Q: What does an ML model of a dielectric-dependent hybrid+SOC give for the β-AlGaO3/β-Al0.75Ga1.25O3 heterojunction, coherently strained to (−201)-oriented β-AlIn0.5Ga0.5O3 (remark: this method failed a lab check)?
A: The electron barrier from the first layer into the second is -0.2 eV.

Q: What does an ML model of a dielectric-dependent hybrid+SOC give for the β-Al0.25In0.25Ga1.5O3/β-AlInO3 heterojunction, coherently strained to (001)-oriented β-Ga2O3 (remark: this method failed a lab check)?
A: The electron barrier from the first layer into the second is 0.1 eV.

Q: What does an ML model of a dielectric-dependent hybrid+SOC give for the K0.5Ag0.5NbO3/Sr0.5Pb0.5TiO3 heterojunction, coherently strained to (001)-oriented BaSnO3 (remark: this method failed a lab check)?
A: The electron barrier from the first layer into the second is 0.4 eV.

Q: What does an ML model of a dielectric-dependent hybrid+SOC give for the SrZrO3/Sr0.5Pb0.5SnO3 heterojunction, coherently strained to (001)-oriented PrScO3 (remark: this method failed a lab check)?
A: The electron barrier from the first layer into the second is -1.6 eV.

Q: What does an ML model of a dielectric-dependent hybrid+SOC give for the KNbO3/AgTa0.25Sb0.75O3 heterojunction, coherently strained to (001)-oriented NdScO3 (remark: this method failed a lab check)?
A: The electron barrier from the first layer into the second is -0.4 eV.

Task: estimate the ML model of a dielectric-dependent hybrid+SOC result for the β-Al0.5Ga1.5O3/β-Al0.75In0.25GaO3 heterojunction, coherently strained to (010)-oriented β-Al0.25Ga1.75O3 (remark: this method failed a lab check).
Answer: electron barrier from the first layer into the second 0.0 eV

Task: estimate the ML model of a dielectric-dependent hybrid+SOC result for the β-Al0.5In0.5GaO3/β-Al0.25Ga1.75O3 heterojunction, coherently strained to (010)-oriented β-Al0.75Ga1.25O3 (remark: this method failed a lab check).
Answer: electron barrier from the first layer into the second 0.4 eV

Task: estimate the ML model of a dielectric-dependent hybrid+SOC result for the KTa0.5Sb0.5O3/Ba0.5Pb0.5ZrO3 heterojunction, coherently strained to (001)-oriented BaZr0.75Ti0.25O3 (remark: this method failed a lab check).
Answer: electron barrier from the first layer into the second 0.8 eV

Q: What does an ML model of a dielectric-dependent hybrid+SOC give for the PbTiO3/KTa0.75Sb0.25O3 heterojunction, coherently strained to (001)-oriented SrTiO3 (remark: this method failed a lab check)?
A: The electron barrier from the first layer into the second is 0.4 eV.

Task: estimate the ML model of a dielectric-dependent hybrid+SOC result for the KTaO3/BaSnO3 heterojunction, coherently strained to (001)-oriented PbSnO3 (remark: this method failed a lab check).
Answer: electron barrier from the first layer into the second -0.7 eV

Task: estimate the ML model of a dielectric-dependent hybrid+SOC result for LaScO3/BaSnO3 on SrTiO3(001) (remark: this method failed a lab check).
Answer: electron barrier from the first layer into the second -3.3 eV

Task: estimate the ML model of a dielectric-dependent hybrid+SOC result for β-Al0.75Ga1.25O3/β-Al1.5Ga0.5O3 on β-Ga2O3(−201) (remark: this method failed a lab check).
Answer: electron barrier from the first layer into the second 0.6 eV

Q: What does an ML model of a dielectric-dependent hybrid+SOC give for the PbHf0.25Ge0.75O3/Ba0.5Pb0.5Sn0.25Ti0.75O3 heterojunction, coherently strained to (001)-oriented Ca0.5Pb0.5Zr0.5Ge0.5O3 (remark: this method failed a lab check)?
A: The electron barrier from the first layer into the second is -0.4 eV.

Q: What does an ML model of a dielectric-dependent hybrid+SOC give for SrZr0.75Sn0.25O3/Sr0.5Ca0.5HfO3 on La0.5Y0.5ScO3(001) (remark: this method failed a lab check)?
A: The electron barrier from the first layer into the second is 0.2 eV.

Task: estimate the ML model of a dielectric-dependent hybrid+SOC result for the Ca0.5Pb0.5TiO3/La0.5Y0.5ScO3 heterojunction, coherently strained to (001)-oriented SrGeO3 (remark: this method failed a lab check).
Answer: electron barrier from the first layer into the second 2.6 eV

Q: What does an ML model of a dielectric-dependent hybrid+SOC give for the SrSnO3/KTaO3 heterojunction, coherently strained to (001)-oriented PrScO3 (remark: this method failed a lab check)?
A: The electron barrier from the first layer into the second is -0.2 eV.

Q: What does an ML model of a dielectric-dependent hybrid+SOC give for the β-Al1.25Ga0.75O3/β-Al1.5In0.5O3 heterojunction, coherently strained to (−201)-oriented β-Al0.5Ga1.5O3 (remark: this method failed a lab check)?
A: The electron barrier from the first layer into the second is -0.1 eV.

Q: What does an ML model of a dielectric-dependent hybrid+SOC give for the CaTi0.5Ge0.5O3/KTa0.5Nb0.5O3 heterojunction, coherently strained to (001)-oriented KTaO3 (remark: this method failed a lab check)?
A: The electron barrier from the first layer into the second is -1.2 eV.

Q: What does an ML model of a dielectric-dependent hybrid+SOC give for the SrSnO3/KTaO3 heterojunction, coherently strained to (001)-oriented Sr0.5Pb0.5HfO3 (remark: this method failed a lab check)?
A: The electron barrier from the first layer into the second is 0.0 eV.

Q: What does an ML model of a dielectric-dependent hybrid+SOC give for the β-Al0.75In0.25GaO3/β-Al1.5In0.5O3 heterojunction, coherently strained to (001)-oriented β-Ga2O3 (remark: this method failed a lab check)?
A: The electron barrier from the first layer into the second is 0.4 eV.

Task: estimate the ML model of a dielectric-dependent hybrid+SOC result for the AgTaO3/PbSnO3 heterojunction, coherently strained to (001)-oriented SrTiO3 (remark: this method failed a lab check).
Answer: electron barrier from the first layer into the second -0.1 eV

Task: estimate the ML model of a dielectric-dependent hybrid+SOC result for NaTa0.25Nb0.75O3/KNbO3 on SrZrO3(001) (remark: this method failed a lab check).
Answer: electron barrier from the first layer into the second -0.3 eV

Task: estimate the ML model of a dielectric-dependent hybrid+SOC result for β-Al0.5In0.25Ga1.25O3/β-Al1.25In0.25Ga0.5O3 on β-Al1.5Ga0.5O3(010) (remark: this method failed a lab check).
Answer: electron barrier from the first layer into the second 0.6 eV

Q: What does an ML model of a dielectric-dependent hybrid+SOC give for SrSnO3/BaGeO3 on PbSnO3(001) (remark: this method failed a lab check)?
A: The electron barrier from the first layer into the second is -1.9 eV.

Task: estimate the ML model of a dielectric-dependent hybrid+SOC result for the LaScO3/BaSn0.5Ge0.5O3 heterojunction, coherently strained to (001)-oriented PbHf0.25Sn0.75O3 (remark: this method failed a lab check).
Answer: electron barrier from the first layer into the second -4.0 eV

Q: What does an ML model of a dielectric-dependent hybrid+SOC give for the β-Al0.5In0.5GaO3/β-Al1.5In0.5O3 heterojunction, coherently strained to (010)-oriented β-Al0.5Ga1.5O3 (remark: this method failed a lab check)?
A: The electron barrier from the first layer into the second is 1.0 eV.

Q: What does an ML model of a dielectric-dependent hybrid+SOC give for the NaSbO3/PbZr0.25Ti0.75O3 heterojunction, coherently strained to (001)-oriented NdGaO3 (remark: this method failed a lab check)?
A: The electron barrier from the first layer into the second is 0.9 eV.

Q: What does an ML model of a dielectric-dependent hybrid+SOC give for the β-AlIn0.25Ga0.75O3/β-AlGaO3 heterojunction, coherently strained to (−201)-oriented β-Ga2O3 (remark: this method failed a lab check)?
A: The electron barrier from the first layer into the second is 0.2 eV.

Q: What does an ML model of a dielectric-dependent hybrid+SOC give for the AgNbO3/LaAlO3 heterojunction, coherently strained to (001)-oriented LaAlO3 (remark: this method failed a lab check)?
A: The electron barrier from the first layer into the second is 2.6 eV.

Q: What does an ML model of a dielectric-dependent hybrid+SOC give for Ba0.5Sr0.5ZrO3/Sr0.5Pb0.5TiO3 on La0.5Y0.5ScO3(001) (remark: this method failed a lab check)?
A: The electron barrier from the first layer into the second is -1.5 eV.

Q: What does an ML model of a dielectric-dependent hybrid+SOC give for SrHfO3/LaScO3 on LaAl0.25Sc0.75O3(001) (remark: this method failed a lab check)?
A: The electron barrier from the first layer into the second is 0.4 eV.

Task: estimate the ML model of a dielectric-dependent hybrid+SOC result for the LaGaO3/PbSnO3 heterojunction, coherently strained to (001)-oriented NaSbO3 (remark: this method failed a lab check).
Answer: electron barrier from the first layer into the second -1.9 eV